Estimated by a model fitted to DFT

A C substitutional on N neighboring a S substitutional on N (C_N–S_N) in beta-silicon nitride was studied in estimated HSE, where its binding energy Eb (C_N′ + S_N^• ⇌ (C_N–S_N)^×, > 0 is attractive) equals 0.81 eV.

F on N's site next to Re on B's site in BN in F-43m was studied in estimated HSE (remark: shallow levels aren't counted), where its acceptor ionization energy (-1/0) equals 4.76 eV.

Within ML-HSE, an Al substitutional on Hf neighboring an In substitutional on Hf (Al_Hf–In_Hf) in o-hafnium oxide in Pca21, No. 29 is found to have a binding energy Eb (Al_Hf′ + In_Hf′ ⇌ (Al_Hf–In_Hf)′′, > 0 is attractive) of 0.01 eV.

Within ML-predicted HSE, a Lu substitutional on Zr neighboring a Mg substitutional on Zr (Lu_Zr–Mg_Zr) in baddeleyite (zirconia) is found to have a binding energy Eb (Lu_Zr′ + Mg_Zr^× ⇌ (Lu_Zr–Mg_Zr)′, > 0 is attractive) of 0.4 eV.

Within ML-r²SCAN, He_i migration in wurtzite aluminum nitride (q = +2) is found to have a migration barrier of 1.76 eV.

A Cl substitutional on Si neighboring an O interstitial defect (Cl_Si–O_i) in 4H-silicon carbide was studied in ML-HSE (remark: shallow levels aren't counted), where its (+1/+3) charge transition level above the VBM equals 0.14 eV.

Bi on Si's site next to interstitial Na in diamond cubic Si in Fd-3m was studied in ML-HSE, where its binding energy Eb (Bi_Si^× + Na_i^• + e⁻ ⇌ (Bi_Si–Na_i)^×, > 0 is attractive) equals 0.18 eV.

Within ML-estimated HSE, substitutional Au neighboring a N interstitial defect (Au_C–N_i) in diamond (carbon) is found to have a binding energy Eb (Au_C′ + N_i^× ⇌ (Au_C–N_i)′, > 0 is attractive) of 2.99 eV.

Zn on Cd's site next to interstitial Cl in zinc-blende CdTe in F-43m was studied in estimated HSE (remark: shallow levels aren't counted), where its (-1/+1) charge transition level above the VBM equals 0.6 eV.

Within ML-predicted HSE, a Mo substitutional on Si neighboring a Ni interstitial defect (Mo_Si–Ni_i) in hafnon (hafnium silicate) is found to have a binding energy Eb (Mo_Si^•• + Ni_i^•• ⇌ (Mo_Si–Ni_i)^••••, > 0 is attractive) of -1.46 eV.

A B substitutional on Ga neighboring a Cl substitutional on O (B_Ga–Cl_O) in beta-gallium oxide was studied in ML-estimated HSE, where its binding energy Eb (Fermi level at the conduction band minimum, > 0 is attractive) equals 0.84 eV.

Within ML-estimated HSE, a Zr vacancy neighboring a Zr vacancy (V_Zr–V_Zr) in ordered Hf0.5Zr0.5O2 in Pc, No. 7 (an ordered alloy) is found to have a binding energy Eb (V_Zr^× + V_Zr^× ⇌ (V_Zr–V_Zr)^×, > 0 is attractive) of 1.46 eV.

Migration of the Te_Ge–V_Ge pair in diamond-cubic germanium (q = 0) was studied in estimated r²SCAN, where its migration barrier equals 1.2 eV.

W on Ti's site next to interstitial Ni in anatase TiO2 in I41/amd was studied in ML-estimated HSE (remark: shallow levels aren't counted), where its (0/+1) charge transition level above the VBM equals 3.48 eV.

P on S's site next to Sc on Mo's site in 2H-MoS2 in P63/mmc was studied in surrogate HSE, where its binding energy Eb (neutral pair from neutral constituents, > 0 is attractive) equals 0.36 eV.

Within ML-estimated r²SCAN, H_i migration in zinc-blende boron arsenide (q = +1) is found to have a migration barrier of 0.74 eV.

B on Si's site next to interstitial Cu in α-quartz SiO2 in P3221 was studied in ML-HSE, where its binding energy Eb (B_Si^× + Cu_i^• ⇌ (B_Si–Cu_i)^•, > 0 is attractive) equals 2.52 eV.

Within surrogate r²SCAN, Sn_i migration in bixbyite indium oxide (q = +2) is found to have a migration barrier of 1.5 eV.

Within estimated HSE, C on N's site next to F on N's site in wurtzite GaN in P63mc (remark: shallow levels aren't counted) is found to have a (-1/+1) charge transition level above the VBM of 3.03 eV.

A Ta substitutional on Ca neighboring a Be interstitial defect (Ta_Ca–Be_i) in cubic calcium fluoride was studied in ML-predicted HSE, where its binding energy Eb (neutral pair from neutral constituents, > 0 is attractive) equals 1.09 eV.

Within surrogate HSE, a F substitutional on O neighboring a Cu interstitial defect (F_O–Cu_i) in α-alumina in R-3c, No. 167 (remark: shallow levels aren't counted) is found to have a (+3/+4) charge transition level above the VBM of 0.36 eV.

Within surrogate HSE, a Ga substitutional on Si neighboring a Mo substitutional on Zr (Ga_Si–Mo_Zr) in zircon-type ZrSiO4 (remark: shallow levels aren't counted) is found to have a (0/+1) charge transition level above the VBM of 3.06 eV.

Within ML-HSE, a Cu substitutional on Sc neighboring a S substitutional on O (Cu_Sc–S_O) in cubic scandium oxide (remark: shallow levels aren't counted) is found to have an acceptor ionization energy (-1/0) of 2.65 eV.

Within ML-estimated HSE, a C substitutional on As neighboring an Y substitutional on Ga (C_As–Y_Ga) in zinc-blende gallium arsenide in F-43m, No. 216 is found to have a binding energy Eb (C_As′ + Y_Ga^× ⇌ (C_As–Y_Ga)′, > 0 is attractive) of 0.31 eV.